Machine-learning estimates, not calculations

Calculations on a film of B2 TbMg(100) on β-K₂SO₄(001) with surrogate r²SCAN+rVV10 (remark: this method failed a lab check: work of separation) yield a work per unit area to separate the interface into two free surfaces of 0.7 J/m^2.

Calculations on a film of monoclinic MoO₂(010) on tetragonal CuGaS₂(103) with surrogate r²SCAN+rVV10 (remark: this method failed a lab check: work of separation) yield a work per unit area to separate the interface into two free surfaces of 0.9 J/m^2.

Calculations on a film of α-Ga(001) on orthorhombic AgCuS(001) with surrogate r²SCAN+rVV10 (remark: this method failed a lab check: work of separation) yield a work per unit area to separate the interface into two free surfaces of 1.5 J/m^2.

Calculations on a film of tetragonal Sn(101) on tetragonal Nb₂₁S₈(100) with surrogate r²SCAN+rVV10 yield a work per unit area to separate the interface into two free surfaces of 2.2 J/m^2.

With surrogate r²SCAN+rVV10, we obtain for a film of fcc Cu(110) on rock-salt MgO(100) (remark: this method failed a lab check: work of separation) a work per unit area to separate the interface into two free surfaces of 0.8 J/m^2.

Calculations on a film of tetragonal MnIr(101) on hexagonal LaBr₃(10-10) with surrogate r²SCAN+rVV10 (remark: this method failed a lab check: work of separation) yield a work per unit area to separate the interface into two free surfaces of 0.6 J/m^2.

Calculations on a film of NaCl-type LiH(100) on PbFCl-type LaSF(001) with surrogate r²SCAN+rVV10 yield a work per unit area to separate the interface into two free surfaces of 0.3 J/m^2.

Calculations on I4/mmm SrGa4(112) on I4/mmm NbPd3(001) with surrogate r²SCAN+rVV10 yield a work per unit area to separate the interface into two free surfaces of 3 J/m^2.

Calculations on Rh(111) on top of SnO₂(101) (rutile structure) with surrogate r²SCAN+rVV10 (remark: this method failed a lab check: a work of adhesion's change between two substrates) yield a reversible work per unit area to separate the interface into two free surfaces of 2 J/m^2.

Calculations on a film of cubic HoTe(100) on cubic ZnS(100) with surrogate r²SCAN+rVV10 (remark: this method failed a lab check: work of separation) yield a work per unit area to separate the interface into two free surfaces of 0.9 J/m^2.

Calculations on a film of cubic ScAl₃(110) on cubic Li₂S(110) with surrogate r²SCAN+rVV10 (remark: this method failed a lab check: work of separation) yield a work per unit area to separate the interface into two free surfaces of 1.3 J/m^2.

Calculations on a film of hexagonal Dy(10-10) on bcc Cs(110) with surrogate r²SCAN+rVV10 yield a work per unit area to separate the interface into two free surfaces of 0.5 J/m^2.

With surrogate r²SCAN+rVV10, we obtain for TiN(001) on top of SrVO₃(110) (cubic perovskite structure) (remark: this method has passed no lab check, and failed one on pairs that react) a reversible work per unit area to separate the interface into two free surfaces of 1.3 J/m^2.

With surrogate r²SCAN+rVV10, we obtain for a film of α-W(111) on tetragonal SrTiN₂(001) (remark: this method failed a lab check: work of separation) a work per unit area to separate the interface into two free surfaces of 2.1 J/m^2.

Calculations on a film of cubic HfC(100) on cubic VN(100) with surrogate r²SCAN+rVV10 yield a work per unit area to separate the interface into two free surfaces of 2 J/m^2.

With surrogate r²SCAN+rVV10, we obtain for a film of cubic RuAl(110) on cubic Ni₃Ge(100) a work per unit area to separate the interface into two free surfaces of 4.9 J/m^2.

With surrogate r²SCAN+rVV10, we obtain for a film of hexagonal K₃Sb(10-10) on α-BaCu₂S₂(100) a work per unit area to separate the interface into two free surfaces of 1.1 J/m^2.

Calculations on Fm-3m ScS(100) on Cmcm LaRh(010) with surrogate r²SCAN+rVV10 yield a work per unit area to separate the interface into two free surfaces of 0.8 J/m^2.

With surrogate r²SCAN+rVV10, we obtain for a film of hexagonal V₂AlC(0001) on orthorhombic W₂C(010) a work per unit area to separate the interface into two free surfaces of 5.5 J/m^2.

With surrogate r²SCAN+rVV10, we obtain for a film of tetragonal Ir₃Si(001) on cubic ZrC(100) a work per unit area to separate the interface into two free surfaces of 3.7 J/m^2.

With surrogate r²SCAN+rVV10, we obtain for a film of cubic YPt₃(100) on tetragonal CdGeAs₂(100) (remark: this method failed a lab check: work of separation) a work per unit area to separate the interface into two free surfaces of 2.8 J/m^2.

With surrogate r²SCAN+rVV10, we obtain for a film of tetragonal Bi₂OS₂(001) on orthorhombic PbO(100) a work per unit area to separate the interface into two free surfaces of 0.3 J/m^2.

Calculations on a film of bcc Mo(110) on rhombohedral NaScO₂(10-14) with surrogate r²SCAN+rVV10 (remark: this method failed a lab check: work of separation) yield a work per unit area to separate the interface into two free surfaces of 0.9 J/m^2.

With surrogate r²SCAN+rVV10, we obtain for a film of orthorhombic CoGe₂(201) on rhombohedral Bi₂Te₃(0001) (remark: this method failed a lab check: work of separation) a work per unit area to separate the interface into two free surfaces of 0.6 J/m^2.